At the ML-r²SCAN+rVV10 with HSE06 band edges level, Pmmn Cu3Al(001) on Fm-3m K2PtCl6(111) (remark: this method failed a lab check) shows an electron barrier of 0.51 eV.
At the ML-r²SCAN level, Ba6 La1 O17 P3 (Amm2) shows an electron effective mass of 3.2 m_e.
At the ML-r²SCAN+rVV10 level, Al1 Ba3 Br1 S4 (Pnma) shows a hole mass of 1.84 m_e.
At the ML-r²SCAN+rVV10 level, amorphous In45Si37Sn18 oxide (remark: a learned potential made the glass) shows a formation energy of -2.22 eV/atom.
At the ML-r²SCAN and r²SCAN+rVV10 level, BaPoTe5Mo3 (I-42m) shows an electronic permittivity of 14.7.
At the ML-r²SCAN+rVV10 level, a (1 3 -1)-oriented surface of Ag1 Pt1 Te4 (C2/m) shows a work function of 4.85 eV.
According to ML-r²SCAN, La1 Nb1 Rh1 (P4/mmm) has an estimated band gap of 0.00 eV.
At the ML-r²SCAN level, Nd3 O16 P2 V2 Y1 (I-4m2) shows a mean lattice thermal conductivity with one isotope of each element at 300 K by the Boltzmann equation in r2SCAN of 5.5 W/(m K).
At the ML-r²SCAN+rVV10 level, bilayer InSiTe3 (remark: this method failed a lab check) shows a work of separation of 0.260 J/m².
At the ML-r²SCAN+rVV10 level, the ZrNCl monolayer/HfSiS interface shows a unrelaxed work of separation of 0.24 J/m².
According to ML-r²SCAN+rVV10 with HSE06 band edges, a CoPt(101) [P4/mmm] contact to BaTe2(100) [I4/mcm] (remark: this method failed a lab check) has an electron barrier of 1.05 eV.
At the ML-r²SCAN+rVV10 level, amorphous Sn75Mg25 oxide (remark: a learned potential made the glass) shows a density of 5.99 g/cm³.
At the ML-r²SCAN level, Zr6C2N5 (R-3m) shows an estimated band gap of 0.00 eV.
According to ML-r²SCAN, Cu12 K3 Rb1 Se8 (Pm) (at 300 K) has an isotopically pure lattice thermal conductivity of 0.54 W/(m K).
According to ML-r²SCAN, amorphous Si71Hf29 oxide (remark: a learned potential made the glass) has a static dielectric constant of 6.23.
At the ML-r²SCAN+rVV10 level, MoO3(100) [Pnma] on top of LiPb(01-12) [R-3m], coincidence cell 2 (remark: this method failed a lab check) shows a work of separation of 1.56 J/m².